Approximate values: calculated results with some random noise added.

What does approximate HSE give for the binding energy of the complex (neutral defects, energy cost of separating the pair) of a pair made of a P dopant on a Ge site and a P dopant on a Si site in zinc-blende Si0.5Ge0.5 (an ordered alloy) (remark: P_Ge–P_Si can rearrange into a lower defect; P_Si(+1) can rearrange into a lower defect)? about 0.6 eV.
System: a sulfur divacancy in zinc-blende ZnS; functional: approximate HSE; binding energy of the complex (neutral defects, energy cost of separating the pair): about 0.4 eV.
Note that the approximate HSE binding energy of the complex (neutral defects, energy cost of separating the pair) for a pair made of a P dopant on a Si site and the C vacancy in 4H-silicon carbide (No. 186) is about 2.44 eV.
Property: binding energy of the complex (neutral defects, energy cost of separating the pair); system: a pair made of a P dopant on a Si site and interstitial H in α-quartz silicon dioxide; approximate HSE value: 3.3 eV.
For a system consisting of a pair made of a F dopant on an O site and the Ge vacancy in tetragonal germanium oxide (remark: the host may rearrange around F_O–v_Ge(0); F_O–v_Ge can rearrange into a lower defect; v_Ge(0) can rearrange into a lower defect; the host may rearrange around v_Ge(0); v_Ge can rearrange into a lower defect), the approximate HSE binding energy of the complex (neutral defects, energy cost of separating the pair) is 3.4 eV.
If you need the binding energy of the complex (neutral defects, energy cost of separating the pair) for Mg on Hf's site next to Y on Hf's site in monoclinic HfO2 (P21/c), approximate HSE gives 0.5 eV.
In approximate HSE, the binding energy of the complex (neutral defects, energy cost of separating the pair) associated with a pair made of a Hf dopant on an Al site and a S dopant on a N site in wurtzite aluminum nitride is about 1.25 eV.
Estimated binding energy of the complex (neutral defects, energy cost of separating the pair) for a pair made of a F dopant on an O site and a F dopant on an O site in bixbyite indium sesquioxide (approximate HSE): about 0.20 eV.
Based on approximate HSE, the binding energy of the complex (neutral defects, energy cost of separating the pair) for a pair made of a Hf dopant on a La site and an O interstitial in hexagonal lanthanum(III) oxide (No. 164) (remark: a level of Hf_La(0) may be missing) is estimated at about 2.58 eV.
The short answer is that the approximate HSE binding energy of the complex (neutral defects, energy cost of separating the pair) for a pair made of a Ga dopant on an Al site and a S dopant on a N site in wurtzite aluminum nitride is about 0.6 eV.
For Ga on Al's site next to interstitial Cu in α-Al2O3 (R-3c), the approximate HSE binding energy of the complex (neutral defects, energy cost of separating the pair) is 1.45 eV.
